Estimates for ideal, clean interfaces

According to estimated r2SCAN+rVV10, the V2C(110)/Rh(111) interface (remark: this method has passed no lab check, and failed one on pairs that react) has an interfacial cleavage energy of 5.27 J m-2.

At the estimated r2SCAN+rVV10 level, the hexagonal WB2(0001)/tetragonal Hf3Te2(001) interface shows a work of separation (WoS) of 1.88 J m-2.

According to estimated r2SCAN+rVV10, Ibam V6Si5(010) on R3m ZrCl2(0001) (remark: this method failed a lab check: work of separation) has a work of separation (WoS) of 0.3 J m-2.

According to estimated r2SCAN+rVV10, the bcc K(110)/cubic BaF2(111) interface (remark: this method failed a lab check: work of separation) has a work of separation (WoS) of 0.25 J m-2.

At the estimated r2SCAN+rVV10 level, the pyrochlore Bi2Ru2O7(100)/rock-salt KI(100) interface (remark: this method failed a lab check: work of separation) shows a work of separation (WoS) of 0.59 J m-2.

At the estimated r2SCAN+rVV10 level, the cubic BaSe(100)/rhombohedral NaScO2(10-14) interface shows a work of separation (WoS) of 0.43 J m-2.

At the estimated r2SCAN+rVV10 level, the hexagonal TaS2(0001)/monoclinic NbTe2(20-1) interface shows a work of separation (WoS) of 0.35 J m-2.

At the estimated r2SCAN+rVV10 level, the cubic GaAs(110)/cubic Rb2O(110) interface shows a work of separation (WoS) of 0.48 J m-2.

According to estimated r2SCAN+rVV10, the tetragonal TaO2(110)/β-TeO3(01-12) interface (remark: this method failed a lab check: work of separation) has a work of separation (WoS) of 4.16 J m-2.

According to estimated r2SCAN+rVV10, Pnma NiSi(011) on Fm-3m Rh(100) has a work of separation (WoS) of 4.8 J m-2.

According to estimated r2SCAN+rVV10, R-3m PtTe(0001) on Pm-3m TiIr3(110) has a work of separation (WoS) of 2.39 J m-2.

At the estimated r2SCAN+rVV10 level, I4/mcm Hf2Si(211) on Pm-3m TbMg(100) shows a work of separation (WoS) of 2.64 J m-2.

According to estimated r2SCAN+rVV10, the cubic Mg2Sn(111)/trigonal La2O2Se(0001) interface has a work of separation (WoS) of 0.88 J m-2.

According to estimated r2SCAN+rVV10, the YB-terminated YB2(11−21)/Pb(111) interface (remark: this method has passed no lab check, and failed one on pairs that react) has an interfacial cleavage energy of 1.32 J m-2.

According to estimated r2SCAN+rVV10, the 413 MAX phase AlTi4N3(0001)/SnSe(100) [Pnma] interface (remark: this method failed a lab check: work of separation) has a work of separation (WoS) of 2.76 J m-2.

According to estimated r2SCAN+rVV10, I-42d MgGeP2(100) on Fm-3m KI(100) has a work of separation (WoS) of 0.3 J m-2.